Estimated by a model fitted to DFT

At the surrogate HSE06 level, the Cl_N-Si_N complex in wurtzite GaN (remark: shallow levels aren't counted) shows a ε(+3/+2) − E_V of 0.44 eV.
According to ML-estimated HSE06, the aluminum vacancy paired with a nitrogen atom at an interstitial site in wurtzite AlN (P63mc) has a binding energy (positive if they attract) (Fermi level at the valence band's top) of 3.41 eV.
According to estimated HSE06, a nearest-neighbor pair of Ga at a La site and Ba replacing a La atom in hexagonal La2O3 has a stabilization energy of the pair in Ba_La(-1) + Ga_La(-2) → Ba_La–Ga_La(-3) of 0.01 eV.
At the ML-predicted HSE06 level, Bi(Si) diffusing via V(Si) in charge state -2 in Si (Fd-3m) (diamond-cubic) shows a migration barrier of 1.78 eV.
According to surrogate HSE06, interstitial Be next to interstitial Li in bixbyite In2O3 (Ia-3) has a stabilization energy of the pair in Be_i(+2) + Li_i(+1) → Be_i–Li_i(+3) of -0.56 eV.
According to estimated HSE06, a complex of Fe on the Hf sublattice and a single N interstitial at nearest-neighbour separation in monoclinic HfO2 (P21/c) (remark: shallow levels aren't counted) has a E(+3/+2) − E_VBM of 0.66 eV.
According to ML-predicted HSE06, aluminum-site magnesium adjacent to the vanadium interstitial in sapphire (aluminum oxide) (remark: shallow levels aren't counted) has a transition level ε(0/-1) measured from the VBM of 6.72 eV.
According to ML-predicted r2SCAN, Lu atom at an interstitial site, q = +3 in ZnSe (zinc-blende) has a migration barrier of 1.34 eV.